Machine-learning estimates, not calculations

Task: estimate the ML-r2SCAN+rVV10 result for an orthorhombic AlInN$_2$ (010) [wurtzite (10-10)]/tetragonal BaWO$_4$ (001) stack.
Answer: work of separation 0.88 J/m²

Task: estimate the ML-r2SCAN+rVV10 result for P6222 NbGe2(10-11) on P4/mbm YB4(100).
Answer: work of separation 2.13 J/m²

Task: estimate the ML-r2SCAN+rVV10 result for a hexagonal MoC (10$\bar{1}$1)/rhombohedral CaGa$_2$As$_2$ (10$\bar{1}$4) stack (remark: this method failed a lab check: work of separation).
Answer: work of separation 1.79 J/m²

Q: What does ML-r2SCAN+rVV10 give for a monoclinic MoO$_2$ (010)/hexagonal Cd (0001) stack?
A: The work of separation is 0.74 J/m².

Task: estimate the ML-r2SCAN+rVV10 result for the Rh (111)–V-ended V$_3$Si (001) interface (remark: this method has passed no lab check, and failed one on pairs that react).
Answer: work of separation 5.03 J/m²

Q: What does ML-r2SCAN+rVV10 give for monoclinic SrSiO3(11-1)/tetragonal K2PtCl4(201)?
A: The work of separation is 0.62 J/m².

Q: What does ML-r2SCAN+rVV10 give for a hexagonal perovskite Ba$_5$Ta$_4$O$_{15}$ (0001)/SiO$_2$ (101) [I$\bar{4}$2d] stack?
A: The work of separation is 0.34 J/m².

Q: What does ML-r2SCAN+rVV10 give for a cubic BAs (111)B/marcasite-type OsSb$_2$ (010) stack?
A: The work of separation is 1.91 J/m².

Q: What does ML-r2SCAN+rVV10 give for a MAX-phase V$_2$GaC (0001)/cubic V$_3$Ge (111) stack?
A: The work of separation is 4.7 J/m².

Q: What does ML-r2SCAN+rVV10 give for a NiAs-type RhTe (10$\bar{1}$0)/D019 Ti$_3$Al (0001) stack?
A: The work of separation is 2.92 J/m².

Task: estimate the ML-r2SCAN+rVV10 result for a hexagonal Hf$_5$Ge$_3$ (10$\bar{1}$0)/α-Th (100) stack.
Answer: work of separation 2.94 J/m²

Q: What does ML-r2SCAN+rVV10 give for a cubic BN (110)/cubic Rb$_2$S (110) stack?
A: The work of separation is 0.44 J/m².

Q: What does ML-r2SCAN+rVV10 give for a cubic HfRu (110)/cubic Li$_2$AgSb (110) stack (remark: this method failed a lab check: work of separation)?
A: The work of separation is 2.53 J/m².

Task: estimate the ML-r2SCAN+rVV10 result for a tetragonal NbPd$_3$ (112)/orthorhombic MgB$_7$ (011) stack (remark: this method failed a lab check: work of separation).
Answer: work of separation 3.58 J/m²

Q: What does ML-r2SCAN+rVV10 give for a cubic ScSb (100)/hexagonal NbSe$_2$ (0001) stack?
A: The work of separation is 0.57 J/m².

Task: estimate the ML-r2SCAN+rVV10 result for Fm-3m VN(100) on Pa-3 PtAs2(100) (remark: this method failed a lab check: work of separation).
Answer: work of separation 1.82 J/m²

Task: estimate the ML-r2SCAN+rVV10 result for a tetragonal TiAlN$_2$ (001) [rock salt (100)]/CsCl-type HoRh (110) stack.
Answer: work of separation 2.5 J/m²

Task: estimate the ML-r2SCAN+rVV10 result for Pm-3m Sc3InN(110) on R-3m B6As(10-11) (remark: this method failed a lab check: work of separation).
Answer: work of separation 3.14 J/m²

Task: estimate the ML-r2SCAN+rVV10 result for a tetragonal CuMnAs (100)/monoclinic TaSb$_2$ (10$\bar{1}$) stack.
Answer: work of separation 1.51 J/m²

Task: estimate the ML-r2SCAN+rVV10 result for Fm-3m NbN(100) on Pm-3m Rb3AuO(110) (remark: this method failed a lab check: work of separation).
Answer: work of separation 0.42 J/m²

Q: What does ML-r2SCAN+rVV10 give for a tetragonal Ni$_3$P (110)/chalcopyrite-type ZnSnSb$_2$ (110) stack (remark: this method failed a lab check: work of separation)?
A: The work of separation is 1.47 J/m².

Q: What does ML-r2SCAN+rVV10 give for an olivine-type BeAl$_2$O$_4$ (100)/zircon-type TaBO$_4$ (110) stack?
A: The work of separation is 1.54 J/m².

Q: What does ML-r2SCAN+rVV10 give for a face-centered cubic Ni (111)/monoclinic NbTe$_2$ (20$\bar{1}$) stack?
A: The work of separation is 1.63 J/m².

Task: estimate the ML-r2SCAN+rVV10 result for a monoclinic CuAl (001)/cubic YPt$_3$ (111) stack.
Answer: work of separation 3.4 J/m²